Compound	Space group	System	Method	Remark	Result
Hf3O8Si	I-42m	hafnium diffusion via vacancies, ion charge: 4, path: the easiest	ML-r2SCAN on a learned potential's paths	-	migration barrier 2.97 eV
a-S-Ga-As (33 at.% Ga and 21 at.% As, balance S)	-	-	ML-r2SCAN+rVV10	a learned potential made the glass	energy of formation -0.47 eV per atom
Y7Te3Se4	P-42m	-	ML-DFT-HSE06	-	estimated band gap Eg 0.00 eV
InAs/AlAs1−xSbx (x = 0.3125) heterostructure (substrate: GaSb(001))	-	-	ML-HSE06 + spin-orbit coupling	this method failed a lab check	VBO (InAs − AlAs0.6875Sb0.3125) -0.02 eV
BeCsI4Rb	P21/m	-	ML-r2SCAN+rVV10	-	mh 1.19 m₀
1L GaSe on a Ru(11-20) electrode	-	-	ML-r2SCAN+rVV10 with HSE06 band edges	this method failed a lab check	n-type barrier height 1.04 eV
Ru2Si2U(001) surface	I4/mmm	-	ML-RPBE	-	ΔE_H (RPBE) -0.10 eV
O6YYb3	Ia-3	oxygen interstitial migration, ion charge: -2, path: the easiest	ML-r2SCAN on a learned potential's paths	-	migration barrier 1.02 eV
KSbO3	C2/m	-	ML-PBE0	-	static εr 8.2
OsTe2	Pnnm	O on Te's site	ML-DFT-HSE06	further charges may be stable	transition level ε(0/-) measured from the VBM 0.85 eV
IrPa3(001) surface	Pnma	-	ML-DFT-r2SCAN	-	work function 3.43 eV
Pb3Ti2O7	Imm2	-	ML-DFT-HSE06	-	estimated band gap Eg 3.21 eV
Br2CoH6N2	Pnma	-	ML-r2SCAN and r2SCAN+rVV10	-	static εr 6.09
HoNi2Si3(100) surface	I4/mmm	-	ML-DFT-r2SCAN	-	surface energy σ 1.74 J/m2
HfB4S4O4	Cmc21	-	ML-PBE0	without LO-TO splitting	highest phonon wavenumber at q = 0 (without LO–TO splitting) 1390 cm^-1
amorphous Sb51Ta49 oxynitride with 23% N	-	-	an ML model of a learned potential	-	volumetric mass density 6.09 g/cm³
PdCoO2(01-15)/AgTcO4(001) contact	-	-	ML-r2SCAN+rVV10 with HSE06 band edges	this method failed a lab check	n-type barrier height 0.36 eV
SiO2 with a Sb3Ru overlayer	-	-	ML-DFT-r2SCAN	a learned potential made the glass; this method failed a lab check	effective gate work function φm,eff 4.50 eV
CrNi15O4	P21/m	-	ML-DFT-r2SCAN	-	bulk modulus B 182 GPa
AlInO3–4H-SiC interface	-	-	ML-r2SCAN with hybrid band edges	a learned potential made the glass; this method failed a lab check	CBO (AlInO3 − 4H-SiC) -1.37 eV
P63/mmc Ti3AlC2(0001) on F-43m GaAs(110)	-	-	ML-r2SCAN+rVV10	this method failed a lab check	work of separation 3.02 J/m2
Mg4Ni3PtS4	Cm	-	ML-DFT-r2SCAN	-	plasma frequency 1.57 eV
AcB3Ca4O10	Cm	calcium diffusion via vacancies, ion charge: 2, path: the easiest	ML-r2SCAN on a learned potential's paths	-	migration barrier 0.94 eV
C20H20N6NiO10	P-1	-	ML-r2SCAN and r2SCAN+rVV10	-	electronic part of the relative permittivity (εel) 3.01